| Formula | Symmetry | System | Method | Remark | Result |
|---|---|---|---|---|---|
| SrPt2InHf | P21/m | - | ML-r2SCAN | - | ΔHf -0.95 eV per atom |
| TlNpSe2F(10-1) surface | P21/m | - | ML-r²SCAN+rVV10 | - | surface energy 0.31 J/m² |
| strontium carbonate (SrCO3) | P-1 | (-143) slab, from the bulk band edges | ML-r2SCAN | - | E_vac − E_VBM 5.99 eV |
| Zn2SiTe4 | Pnma | interstitial Zn (Zn_{i}) | ML-HSE06 | further charges may be stable | (+1/0) donor level above the valence band 0.94 eV |